Surrogate-model predictions

At the surrogate r2SCAN+rVV10 level, Ra(100) (Im-3m) deposited on KNbO3(010) (Amm2) (remark: this method failed a lab check: work of separation) shows a work of separation (WoS) of 0.9 J m-2.

According to surrogate r2SCAN+rVV10, P63/mmc Hf2S(0001) on I41/amd HfSiO4(100) (remark: this method failed a lab check: work of separation) has a work of separation (WoS) of 2 J m-2.

At the surrogate r2SCAN+rVV10 level, Au(100) (Fm-3m) deposited on CdS(10-10) (P63mc) (remark: this method failed a lab check: work of separation) shows a work of separation (WoS) of 1 J m-2.

At the surrogate r2SCAN+rVV10 level, Pm-3m TiTc(100) on P63/mmc Er(0001) shows a work of separation (WoS) of 4.1 J m-2.

According to surrogate r2SCAN+rVV10, Pd3P2S8(0001) (P-3m1) deposited on RbHoO2(0001) (R-3m) has a work of separation (WoS) of 0.5 J m-2.

At the surrogate r2SCAN+rVV10 level, TaO2(100) (P42/mnm) deposited on B13C2(0001) (R-3m) shows a work of separation (WoS) of 3.7 J m-2.

At the surrogate r2SCAN+rVV10 level, Cs2GeF6(111) (Fm-3m) deposited on GeSb2Te4(0001) (R-3m) shows a work of separation (WoS) of 0.2 J m-2.

At the surrogate r2SCAN+rVV10 level, Nb5Te4(100) (I4/m) deposited on Ti3Se4(10-10) (P63/m) shows a work of separation (WoS) of 1.2 J m-2.